Formula  Space group  System  Method  Remark  Result
CGa₄N₃Y₂  I4₁/amd  -  ML-r²SCAN  probably metallic, and in good metals electrons carry most of the heat  glass limit of κ_lat 1.35 W/(m K)
Y6Cu2Ni3Te5  P321  -  ML-r²SCAN  -  cell volume per atom 23.7 Å3/atom
EuNi₂Sb₂  P3̄m1  -  ML-r2SCAN+rVV10  -  interband imaginary permittivity ε″ at 0.75 eV 36.8
AgS₇SnY₃  P6₃  As_{S} center  ML-r2SCAN+rVV10 with HSE06 band edges  further charges may be stable  Ec − ε(0/1+) 1.81 eV